Within ML-PBE0, Lu2HfMg2B2O10 (R3m) is found to have a total (electronic + ionic) dielectric constant of 11.
the nickel cobalt oxide Ni4CoO5 (C2/m) was studied in ML-r2SCAN+U and HSE06, where its total (electronic + ionic) dielectric constant equals 12.
Within ML-r2SCAN+U and HSE06, Mn2GaO4 (P4122) is found to have a total (electronic + ionic) dielectric constant of 11.
the strontium titanium oxide Sr3Ti2O7 (Pbcn) was studied in ML-DFT-r2SCAN, where its total (electronic + ionic) dielectric constant equals 77.
Within ML-r2SCANh, the radium vanadium niobium oxide RaVNbO6 (P6_3) is found to have a total (electronic + ionic) dielectric constant of 20.
Within ML-r2SCAN and r2SCAN+rVV10, the cadmium bromide CdBr2 (P3m1) is found to have a total (electronic + ionic) dielectric constant of 7.
Within ML-r2SCAN and HSE06, the barium ruthenium oxide Ba2Ru3O8 (C2/m) is found to have a total (electronic + ionic) dielectric constant of 14.
Within ML-r2SCAN and HSE06, Na3V4C3O22 (Pm) is found to have a total (electronic + ionic) dielectric constant of 9.